Rough figures, taken from calculations and perturbed at random.

Estimated transition level above valence band (0/-2) for B on Si's site next to F on O's site in Si2N2O (Cmc21) (remark: B_Si–F_O(-2) is lower with its parts further apart; the host may rearrange around B_Si–F_O(-2)) (approximate r2SCAN meta-GGA): about 5.20 eV.
The short answer is that the approximate HSE06 hybrid DFT transition level above valence band (+3/+2) for the vacancy-C pair (Vac_{N}–C_{N}) in AlN is 0.26 eV.
Our approximate HSE06 hybrid DFT estimate of the transition level above valence band (+1/0) for the Zn-Mo pair (Zn_{In}–Mo_{In}) in c-In2O3 (remark: at or just beyond a band edge in HSE06) is about 2.95 eV.
The approximate PBE0 value of the transition level above valence band (+4/+3) for the Si-N pair (Si_{Hf}–N_{O}) in hafnon (HfO4Si) (remark: N_O–Si_Hf(+4) may not be converged) is 0.97 eV.
Approximate PBE0 | the Sn-C pair (Sn_{Si}–C_{O}) in α-quartz O2Si (P3221, #154) (remark: C_O–Sn_Si(+2) may not be converged; the host may rearrange around C_O–Sn_Si(+2)) | transition level above valence band (+2/0) | about 3.32 eV
Based on approximate PBE0, the transition level above valence band (-1/-3) for the W-Si pair (W_{Hf}–Si_{Hf}) in ordered Hf0.5Zr0.5O2 (Pc, #7, ordered alloy) (remark: some electrons of Si_Hf–W_Hf(-3) may be the host's own) is estimated at about 5.42 eV.
[approximate HSE06 hybrid DFT] The transition level above valence band (0/-1) for the Zr-Al pair (Zr_{Hf}–Al_{Hf}) in ferroelectric orthorhombic HfO2 is about 1.25 eV.
As for the N-Ga pair (N_{O}–Ga_{Al}) in alpha-Al2O3, the transition level above valence band (+2/+1) with approximate PBE0 comes out at about 1.87 eV.
For the vacancy-B pair (Vac_{Si}–B_{Si}) in 4H-CSi (remark: B_Si–v_Si(-4) may not be converged; B_Si–v_Si can rearrange into a lower defect), we find the approximate HSE06 hybrid DFT transition level above valence band (-3/-4) to be 3.40 eV.
For a system consisting of Ca on Al's site next to Li on Al's site in wurtzite AlN (P63mc), the approximate r2SCAN meta-GGA transition level above valence band (0/-2) is about 0.88 eV.
The approximate PBE0 data give the transition level above valence band (+1/0) for Mg at the Sc position in cubic O3Sc2 (remark: the host may rearrange around Mg_Sc(+1)) as about 1.0 eV.
According to approximate r2SCAN meta-GGA, the transition level above valence band (+1/0) for a Si vacancy defect in sinoite (N2OSi2) (remark: a lower state of v_Si(+1) may be missing; v_Si can rearrange into a lower defect) equals about 1.0 eV.
Checked the approximate r2SCAN meta-GGA transition level above valence band (+1/0) for the vacancy-O pair (Vac_{Si}–O_{N}) in sinoite (N2OSi2) (remark: O_N–v_Si can rearrange into a lower defect) and got 0.24 eV.
Turning to Ca on Zr's site next to Y on Zr's site in monoclinic ZrO2 (P21/c) (remark: the host may rearrange around Ca_Zr–Y_Zr(0); the host may rearrange around Ca_Zr–Y_Zr(-1)), the approximate PBE0 transition level above valence band (0/-1) amounts to about 1.11 eV.
